| Crystal | Symmetry | Functional | Static ε_r |
|---|---|---|---|
| CsBa4Ga5Ge5O20 | P-4, No. 81 | ML-HSE | 9.7 |
| Ca3ZnO4 | Cmmm | ML-HSE | 30.1 |
| Bi2CdO4 | I41/amd | ML-HSE | 18.0 |
| calcium pyroarsenate | Cmc21, No. 36 | ML-HSE | 13.7 |
| SrGa2O4 | I-42d | ML-r2SCAN, with HSE06's ε∞ | 9.8 |
| Rb2Pd3S4 | Fmmm | ML-r2SCANh | 9.1 |
| Mn2Tl4Fe2N10O3 | R-3 | ML-r2SCAN+U and HSE06 | 18.8 |
| HfNF | R-3m, No. 166 | ML-r2SCAN and r2SCAN+rVV10 | 19.5 |
| Sr6AlN5 (strontium aluminum nitride) | P63/mcm, No. 193 | ML-r²SCAN | 14.9 |
| BaB2Se4 | Cccm, No. 66 | ML-r2SCAN and r2SCAN+rVV10 | 8.2 |
| Ba4In2Te2Se5 | I4, No. 79 | ML-r2SCAN and r2SCAN+rVV10 | 14.1 |
| monoclinic strontium metaniobate | - | ML-r2SCANh | 32.5 |